Estimates, from a fitted model

Columns: ML-estimated modulus of rigidity [GPa]; ML-estimated Young's modulus [GPa]
EuInOTi3: 54 130
HfMoV: 51 140
Mn2O: 63 160
OsCl1.98Br0.02O: 22.1 58
As8Cd11Na2: 19.0 49
As2Ni2ScZn: 49.0 130
Ba2Cu3LuO7: 62 160
CuH7C6N4: 8.1 20
Fe2.925Ca0.0761Ni0.0049Mg0.069Ga1.9Si3O12: 83 210
InGe: 20.2 52
Ti6GaSiC4: 134 310
In6Tb5Tl3Y3: 24.6 65
Gd3O7Ta: 79 190
FPt: 23.8 62
GeNi2: 49.1 130
Ba0.42Ni4Sb5.93Sn6.07: 45.4 120
TaC0.9145N0.0795: 216 505
EuNa2P2Te7: 8.0 20
CdPd2Sb2Ti: 33.4 90
F13Na3Nb2: 12.6 32
Ca3O21P6Sc2: 45.9 120
C3Rh7: 86 230
I3Tl: 5.8 15
NbRu0.5784C0.3856: 110 290
AuF5Mg: 21.5 51
CaO3Pb: 58 140
Nb3InFe4O15: 73 190
WRh: 161 410
TaTiV: 40.0 110
AlAuNi: 47.6 130
Tl2Ga0.05Ge0.95Se3: 8.2 21
hexagonal La2O9Si3 (P63/m, #176): 40.0 100